MgCr2HfS6 [R3], Ir on Mg's site by ML-DD-RSH-CAM (remark: further charges may be stable) → (1+/0) level relative to the valence band maximum 1.38 eV
kesterite ZnAg2SiSe4, Al_Zn defect by ML-DD-RSH-CAM (remark: further charges may be stable) → (1+/0) level relative to the valence band maximum 2.45 eV